formula & symmetry & theory & effective hole mass [m0] \\
\hline
MgPdPu2O8 & P-1 & ML-r2SCAN meta-GGA & 4.6 \\
C10H13Cl2O7Re & P-1, #2 & ML-r²SCAN+rVV10 & 16.0 \\